Surrogate-model predictions

formula; functional; remark; interfacial work of separation [J/m²]
Y₂BiO₂ (101)/KErS₂ (0001) stack; surrogate r2SCAN+rVV10; this method failed a lab check: work of separation; 0.95
NiB (010)/TiAlN₂ (001) [rock salt (100)] stack; surrogate r2SCAN+rVV10; -; 3.58
MoSi₂ (001)/Zr₃GeO₈ (001) stack; surrogate r2SCAN+rVV10; this method failed a lab check: work of separation; 2.21
Pm-3m BaSnO3(100) on Pm-3m CsBr(110); surrogate r2SCAN+rVV10; -; 0.7